A machine-learned model estimated all of the following values to approximate the stated functional; they are not calculations or measurements. Some random noise has been added.

As for the niobium–sodium complex (Nb_Ge–Na_i) in zincblende SiGe (ordered alloy structure), the binding energy (positive if they attract) (between neutral defects) with estimated DFT-HSE06 comes out at 0.7 eV.
In estimated DFT-HSE06, the total cluster binding energy associated with a monovacancy with one Si and three Te substituted in its first shell in Ge (remark: all defects neutral) is 7.2 eV.
For a substitutional H dopant complexed with a W interstitial in diamond cubic Si (Fd-3m), the binding energy of the complex (neutral pair from neutral constituents, energy cost of separating the pair) expected from estimated DFT-HSE06 is 2.7 eV.
The value we adopt for the estimated DFT-HSE06 association energy (energy cost of separating the pair) for neutral pair from neutral constituents of the Zn-C pair (Zn_{i}–C_{Ge}) in zincblende SiGe (F-43m, long-range-ordered alloy) is 0.4 eV.
The entry for a Ni–Cr defect pair (Ni_Si–Cr_Si) in Si records the estimated DFT-HSE06 Eb (neutral pair from neutral constituents, energy cost of separating the pair) as about 1.01 eV.
Our estimated DFT-HSE06 estimate of the binding energy (neutral pair from neutral constituents, positive means attraction) for Ge on Si's site next to interstitial Na in diamond cubic Si (Fd-3m) is 0.00 eV.
For reference, the estimated DFT-HSE06 E_b for neutral defects (energy cost of separating the pair) for Au on Si's site next to Ca on Si's site in zinc-blende SiGe (F-43m, an ordered alloy) is about 1.0 eV.
The predicted binding energy (positive means attraction) for neutral defects for fluorine on a lattice site next to indium on a lattice site (F_Si–In_Si) in Si, using estimated DFT-HSE06, is 2.10 eV.
The estimated DFT-HSE06 functional places the binding energy (positive if they attract) (between neutral defects) for Li on Ge's site next to vanadium on Si's site in zinc-blende SiGe (F-43m, an ordered alloy) at 3.2 eV.
